Machine-learning estimates, not calculations

* Sb2Se3(100) on a LaCuO2(01-12) substrate: surrogate r2SCAN+rVV10 work of separation 0.5 J m-2
* Pm-3m PrB6(111) on P63/mmc Ti2AlN(0001): surrogate r2SCAN+rVV10 work of separation 4.1 J m-2
* Mg2Sn(110) on an Y2Ge2O7(001) substrate: surrogate r2SCAN+rVV10 work of separation 1.1 J m-2
* P21/c MoO2(010) on P-3m1 MgCl2(0001): surrogate r2SCAN+rVV10 (remark: this method failed a lab check: work of separation) work of separation 0.2 J m-2
* R-3 BiI3(01-12) on F-43m GaN(110): surrogate r2SCAN+rVV10 work of separation 0.5 J m-2
* t-ZrO2(100) on an YTaO4(001) substrate: surrogate r2SCAN+rVV10 work of separation 1.7 J m-2
* Pd4Se(100) on a NdScO3(001) substrate: surrogate r2SCAN+rVV10 (remark: this method failed a lab check: work of separation) work of separation 1.8 J m-2
* Ru2Si(010) on a GeS(001) substrate: surrogate r2SCAN+rVV10 (remark: this method failed a lab check: work of separation) work of separation 1.8 J m-2